Crystal & Symmetry & Functional & C$_{13}$ [GPa] \\
\hline
Os$_3$O$_2$F$_4$ & No. 136 & ML-r2SCAN+U & 110 \\